Every entry in this file is a machine-learned estimate of what the listed functional would return, not a calculated or measured result. Some random noise has been added.

Method: ML-predicted HSE06; property: pair binding energy (energy of the isolated neutral defects minus that of the neutral pair); structure: one Cr atom in place of a host Si atom and vanadium substituting for Si side by side in SiGe (F-43m); value: 0.90 eV.
Modelling the first-neighbour pair formed by substitutional Ba on the Si site and one W atom in an interstitial position in SiGe, ordered as zinc blende (the real alloy is random) with ML-predicted HSE06, one finds that the pair binding energy (neutral charge states, negative if unbound) is about 2.3 eV.
In ML-predicted HSE06, the binding energy (cost of moving the two defects far apart, all species neutral) associated with a single Ag interstitial in the first coordination shell of an extra Ag atom between lattice sites in SiGe (F-43m) is 0.6 eV.
Q: What is the ML-predicted HSE06 binding energy of the added interstitial for the vacancy-centred Bi3V cluster in germanium after capturing a single N interstitial (remark: all defects neutral)? A: 1.6 eV.
For the overall cluster binding energy (all species neutral, positive when more stable than the fully separated parts) of a dopant-vacancy complex of composition ZnSeV in Ge (Fd-3m), ML-predicted HSE06 yields about 3.04 eV.
Result for a pair of adjacent defects in silicon comprising one Hf atom in an interstitial position and a single Ta interstitial, ML-predicted HSE06 level, pair binding strength (energy by which the neutral pair lies below its separate neutral constituents): about 1.60 eV.
Entry for a defect pair in Ge (Fd-3m) with the F_i defect next to Al occupying one Ge site: ML-predicted HSE06 pair binding energy (energy of the isolated neutral defects minus that of the neutral pair) = 1.2 eV.
We consider a single Mn interstitial attached to the AlV cluster in germanium, for which the ML-predicted HSE06 neutral-interstitial binding energy is 2.6 eV.
This section concerns a pair of adjacent defects in germanium comprising the H-on-Ge substitution and a single Zr interstitial, whose binding energy (cost of moving the two defects far apart, all species neutral) in ML-predicted HSE06 is 2.6 eV.
In ML-predicted HSE06, the neutral complex binding energy associated with the 1NN complex of the Mn interstitial with substitutional Sb in Ge is 0.4 eV.
For the binding energy (neutral pair relative to its separate neutral parts, positive if bound) of substitutional Au on the Si site next to the Mn interstitial in SiGe, ordered as zinc blende (the real alloy is random), ML-predicted HSE06 yields about 1.7 eV.
For a system consisting of the 1NN complex of a single P atom replacing Si with the Au_Si substitutional defect in SiGe (F-43m), the ML-predicted HSE06 complex binding energy (sum of the two neutral formation energies minus that of the neutral pair) is 1.0 eV.
